Surrogate-model predictions for possibly hypothetical materials (not simulated directly):

ML-DFT-r2SCAN predicts that CaZn2GaS4 [I-42m] has a formation enthalpy of -1.1 eV atom⁻¹.